Surrogate-model predictions

Crystal	Symmetry	System	Method	Result
4H-SiC	P6_3mc	complex formed by a P-on-C substitution and a Be interstitial defect	estimated DFT-HSE06	complex binding energy for P_C^{+} + Be_i^{0} -> (P_C–Be_i)^{+} (energy released on pairing) 0.34 eV
cubic Sc2O3	Ia-3	complex formed by a S-on-O substitution and a Ti-on-Sc substitution	surrogate DFT-HSE06	complex binding energy for Fermi level in the middle of the gap (energy released on pairing) 0.51 eV